Estimates for ideal, clean interfaces

I4/mmm NbGa3(001) on P63/mmc La(0001)
functional: ML-estimated r2SCAN+rVV10
work of interfacial separation: 2.64 J/m2

cobalt(0001) coating on N-terminated tantalum nitride (11−21) (ε-TaN type)
functional: ML-estimated r2SCAN+rVV10
remark: this method has passed no lab check, and failed one on pairs that react
work of separation (WoS): 3.37 J/m2